Within ML-r2SCAN meta-GGA, Ru4Ag3NaO12 (R-3m) (temp. 300 K) is found to have a κL (isotopically pure) of 3.16 W/(m·K). AuHgF5 (P-1) (temp. 300 K) was studied in ML-r2SCAN meta-GGA, where its κL (isotopically pure) equals 1.09 W/(m·K). MnCrTiP3O12 (R3c) (temp. 300 K) was studied in ML-r²SCAN+U, where its κL (isotopically pure) equals 3.11 W/(m·K). SnMgRb2Te4 (I-42m) (temperature: 300) was studied in ML-r²SCAN+rVV10, where its average lattice thermal conductivity κL at 300 K without isotope scattering (Boltzmann transport equation, r2SCAN) equals 1.20 W/(m·K).